| Compound | Symmetry | Theory | Interband ε2 (2 eV) |
|---|---|---|---|
| hexagonal La$_{3}$RhIn$_{5}$ | P$\bar{6}$2m | ML-r²SCAN | 22.7 |
| cubic ZrMn$_{3}$NbFe$_{30}$ | F$\bar{4}$3m | ML-r²SCAN | 23.8 |
| Sc18Fe3Sb2Te14Pd2 | Cm | ML-r²SCAN | 9.6 |
| Pd6Cu5Sn | Cmmm | ML-r²SCAN | 16.7 |
| hexagonal TbZnIn | P6$_{3}$/mmc | ML-r²SCAN | 12.6 |
| tetragonal MnAl$_{2}$Co$_{2}$CuIrRh | P4/mmm | ML-r²SCAN | 21.2 |
| La3Ni2Au3 | Cmcm | ML-r²SCAN | 17.9 |
| tetragonal La$_{2}$Ni$_{3}$CuTe$_{4}$ | P$\bar{4}$m2 | ML-r²SCAN | 12.8 |
| cubic Sr$_{2}$RhPdZn$_{6}$ | Fm$\bar{3}$m | ML-r²SCAN | 9.4 |
| Mn4Zn15MoRh2 | Pmna | ML-r²SCAN | 22.6 |
| tetragonal Sr$_{2}$Cr$_{4}$Ga$_{3}$Bi | P$\bar{4}$m2 | ML-r²SCAN | 16.4 |
| SrCu4 | Cmcm | ML-r²SCAN | 10.5 |
| NiIrCuGa | F-43m | ML-r²SCAN | 18.7 |
| tetragonal Mg$_{44}$Ga$_{10}$Ag$_{5}$Au$_{7}$ | I4$_{1}$/amd | ML-r²SCAN | 22.6 |
| tetragonal CaNiGaAl$_{2}$ | I4mm | ML-r²SCAN | 16.1 |
| orthorhombic Zr$_{3}$Pd$_{2}$Si$_{3}$ | Cmcm | ML-r²SCAN | 19.3 |
| tetragonal ScPd$_{14}$Sb | P4/mmm | ML-r²SCAN | 19.7 |
| TaNi2Pd | P4/mmm | ML-r²SCAN | 34.7 |
| rhombohedral Pd$_{4}$Zn$_{3}$ | R$\bar{3}$m | ML-r²SCAN | 14.5 |
| monoclinic Pd$_{4}$Ir$_{3}$Sb$_{2}$ | C2/m | ML-r²SCAN | 24.4 |
| trigonal ZrMn$_{2}$C$_{2}$ | P$\bar{3}$m1 | ML-r²SCAN | 19.4 |
| monoclinic YMg$_{3}$Rh | P2$_{1}$/m | ML-r²SCAN | 14.9 |
| orthorhombic Y$_{8}$Zr$_{3}$In$_{2}$Cu$_{5}$Ni | Pmma | ML-r²SCAN | 16.6 |
| orthorhombic Cs$_{3}$SrLaIn$_{10}$Au$_{6}$ | Cmmm | ML-r²SCAN | 17.3 |
| cubic Ca$_{3}$Fe$_{4}$Ga$_{4}$ | I$\bar{4}$3m | ML-r²SCAN | 16.7 |
| cubic NiPd$_{7}$ | Fm$\bar{3}$m | ML-r²SCAN | 16.7 |
| hexagonal ZrLaPAs | P$\bar{6}$m2 | ML-r²SCAN | 10.2 |
| tetragonal Al$_{6}$InAg$_{3}$Pd$_{6}$Pt | I$\bar{4}$ | ML-r²SCAN | 9.2 |
| SrPd2Al10 | Cmcm | ML-r²SCAN | 30.9 |
| NbRhGa | Pnma | ML-r²SCAN | 27.3 |
| hexagonal YZrNi$_{2}$P$_{2}$ | P6$_{3}$/mmc | ML-r²SCAN | 12.5 |
| orthorhombic La$_{6}$YPt$_{5}$ | Cmmm | ML-r²SCAN | 14.9 |